Approximate values from a learned model for known or invented materials:

Calculations on a Cu₃Zr gate electrode on amorphous HfO₂ with ML-r2SCAN meta-GGA (remark: a learned potential made the glass) yield an unrelaxed W_sep of 2.4 J/m².

With ML-r2SCAN meta-GGA, we obtain for a crystalline Rh₃Ti gate electrode on amorphous HfSiO₄ (remark: a learned potential made the glass) an unrelaxed W_sep of 1.7 J/m².